Machine-learning estimates, not calculations

{"formula": "α-quartz SiO2", "case": "F at a site normally held by O and the S-on-O substitution side by side", "xc": "estimated HSE06", "binding energy (positive if they attract) (F_O(+1) + S_O(0) → F_O–S_O(+1)) [eV]": 0.59}
{"formula": "α-Al2O3", "case": "Nb on Al's site next to interstitial Be", "xc": "surrogate HSE06", "neutral binding energy [eV]": 1.42}
{"formula": "B4 ZnO", "case": "potassium interstitial defect complexed with a vanadium interstitial defect", "xc": "ML-HSE", "binding energy Eb (energy cost of separating the pair) for EF at the CBM [eV]": -0.29}
{"formula": "germanium", "case": "first-neighbour pair formed by interstitial Li and a single H interstitial", "xc": "surrogate HSE06", "energy gain upon H_i(-1) + Li_i(+1) → H_i–Li_i(0) [eV]": 0.92}
{"formula": "silicon", "case": "Cu on Si's site next to interstitial N", "xc": "ML-estimated HSE06", "energy gain upon Cu_Si(0) + N_i(0) → Cu_Si–N_i(0) [eV]": 1.66}
{"formula": "bulk 2H-MoS2", "case": "Y on Mo's site next to Zn on Mo's site", "xc": "ML-predicted HSE06", "binding energy (positive if they attract) (Y_Mo(-1) + Zn_Mo(0) + h⁺ → Y_Mo–Zn_Mo(0)) [eV]": 0.91}
{"formula": "monoclinic Ga2O3", "case": "interstitial C next to Cu substituting for Ga", "xc": "estimated HSE06", "binding energy (positive if they attract) (Cu_Ga(+1) + C_i(+2) → Cu_Ga–C_i(+3)) [eV]": 0.86}
{"formula": "rock-salt MgO", "case": "Zr-on-Mg substitution paired with the Fe_Mg substitutional defect at nearest-neighbour distance", "xc": "estimated HSE06", "energy lowering upon pairing, Fe_Mg(0) + Zr_Mg(+1) → Fe_Mg–Zr_Mg(+1) [eV]": 0.4}
{"formula": "bromellite (BeO)", "case": "nearest-neighbor pair of titanium on the beryllium site and substitutional scandium on the beryllium sublattice", "xc": "surrogate HSE06", "binding energy (positive if they attract) (Sc_Be(+1) + Ti_Be(+1) → Sc_Be–Ti_Be(+2)) [eV]": -0.46}
{"formula": "monoclinic ZrO2", "sg": "P21/c", "case": "nearest-neighbor pair of a Sn atom occupying a Zr site and a Ge atom occupying a Zr site", "xc": "ML-estimated HSE06", "binding energy, neutral complex from neutral partners [eV]": 0.22}
{"formula": "InGaZnO4", "sg": "P2/m", "case": "Ca_In-La_Zn pair, an ordered alloy", "xc": "surrogate HSE06", "binding energy for Ca_In(0) + La_Zn(+1) → Ca_In–La_Zn(+1) [eV]": 0.16}
{"formula": "2H-AlN", "case": "complex of Mn in place of one Al atom and an extra, interstitial Cl atom", "xc": "estimated HSE06", "charge-conserving binding energy for Mn_Al(-1) + Cl_i(0) → Mn_Al–Cl_i(-1) [eV]": 0.93}
{"formula": "monoclinic HfO2", "case": "Ba atom occupying a Hf site next to Cu in place of one Hf atom", "xc": "surrogate HSE06", "binding energy (positive if they attract) (Ba_Hf(-2) + Cu_Hf(-1) → Ba_Hf–Cu_Hf(-3)) [eV]": 1.07}
{"formula": "diamond (C)", "case": "B_C-V_C pair", "xc": "ML-estimated HSE06", "energy lowering upon pairing, B_C(-1) + v_C(0) → B_C–v_C(-1) [eV]": 2.33}
{"formula": "4H-SiC", "case": "gallium atom occupying a silicon site paired with a N_i interstitial", "xc": "ML-predicted HSE06", "binding energy (positive if they attract) (Ga_Si(-1) + N_i(0) → Ga_Si–N_i(-1)) [eV]": 0.07}
{"formula": "zinc-blende InP", "case": "substitutional Sc on the In site immediately neighbouring one Li atom in an interstitial position", "xc": "ML-HSE06", "binding energy (positive if they attract) (Sc_In(0) + Li_i(+1) → Sc_In–Li_i(+1)) [eV]": 0.02}
{"formula": "zinc-blende ZnSe", "sg": "F-43m", "case": "N_Se-P_Zn complex", "xc": "ML-predicted HSE06", "energy released by the reaction N_Se(-1) + P_Zn(-1) → N_Se–P_Zn(-2) [eV]": -0.03}
{"formula": "wurtzite GaN", "sg": "P63mc", "case": "single Ga interstitial as a nearest neighbour of the C-on-Ga substitution", "xc": "ML-predicted HSE06", "fixed-charge binding energy for C_Ga(+1) + Ga_i(+1) + 2 e⁻ → C_Ga–Ga_i(0) [eV]": 4.29}
{"formula": "alpha-quartz GeO2", "sg": "P3121", "case": "N on the O site paired with a Mn_i interstitial", "xc": "ML-HSE06", "binding energy of the complex formed via N_O(-1) + Mn_i(0) → N_O–Mn_i(-1) [eV]": 0.69}
{"formula": "α-CaF2", "case": "P-on-F substitution adjacent to one O atom in place of a host F atom", "xc": "surrogate HSE06", "binding energy (attraction positive) for O_F(0) + P_F(+3) → O_F–P_F(+3) [eV]": 3.65}
{"formula": "zinc-blende ZnS", "case": "H_i interstitial beside a hafnium atom occupying a zinc site", "xc": "ML-estimated HSE06", "equilibrium binding energy at the conduction band's bottom [eV]": 0.38}
{"formula": "β-Si3N4", "case": "Ge on Si's site next to P on Si's site", "xc": "ML-predicted HSE06", "charge-neutral pair binding energy [eV]": 0.17}
{"formula": "h-BN", "case": "Ca on B's site next to Mg on B's site", "xc": "ML-HSE06", "binding energy of the neutral pair [eV]": 1.93}
{"formula": "cuprite (Cu2O)", "case": "Br atom occupying an O site paired with a Na atom occupying a Cu site", "xc": "ML-estimated HSE06", "association energy for Br_O(-1) + Na_Cu(0) → Br_O–Na_Cu(-1) [eV]": 0.06}